A fitted model's guesses (not calculations):

Calculations on OsO2 on H-terminated diamond(001) with ML-DFT-r2SCAN yield an interface energy of 1.0 J/m².